Estimated by a model fitted to DFT

Calculations on Pm-3m Cu3Au(110) on Fd-3m LiGa(111) with ML-r2SCAN+rVV10 yield a W_sep of 2.2 J m⁻².

With ML-r2SCAN+rVV10, we obtain for orthorhombic Mo2C(101) deposited on cubic RuAl(110) a W_sep of 4.34 J m⁻².

Calculations on hexagonal Zr2InN(0001) deposited on cubic Nb(110) with ML-r2SCAN+rVV10 yield a W_sep of 4.02 J m⁻².

Calculations on hexagonal WB2(0001) deposited on tetragonal HfSiS(001) with ML-r2SCAN+rVV10 yield a W_sep of 2.49 J m⁻².

With ML-r2SCAN+rVV10, we obtain for cubic Th(110) deposited on cubic LiZn(110) a W_sep of 1.75 J m⁻².

Calculations on tetragonal HfH2(112) deposited on hexagonal Lu(10-10) with ML-r2SCAN+rVV10 yield a W_sep of 2.66 J m⁻².

Calculations on tetragonal Zr2Ni(110) deposited on cubic HfB12(111) with ML-r2SCAN+rVV10 yield a W_sep of 6.94 J m⁻².

With ML-r2SCAN+rVV10, we obtain for hexagonal LaCu2(0001) deposited on tetragonal TiAlN2(001) [rock salt (100)] a W_sep of 2.28 J m⁻².